| crystal | space group | system | theory | ionisation energy [eV] |
|---|---|---|---|---|
| La2TaSbO2N4(010) surface | #31 | - | ML-r²SCAN | 5.06 |
| NaCaHgAlS4(100) surface | #7 | - | ML-r²SCAN | 5.90 |
| Sr4V2O9 | P-3c1 | (0001) surface | ML-r²SCAN | 2.85 |
| Tl2MnCl4(10-1) surface | #11 | - | ML-r²SCAN+rVV10 | 5.88 |
| KLiAlTl4F9(111) surface | #225 | - | ML-r²SCAN | 5.94 |
| CdBe2As2 | Cm | (110) surface | ML-r²SCAN+rVV10 | 4.96 |
| LaHfNbO5 | Cmc21 | (010) surface | ML-r²SCAN | 3.79 |
| CsCuHgSiS4(010) surface | #7 | - | ML-r²SCAN | 4.23 |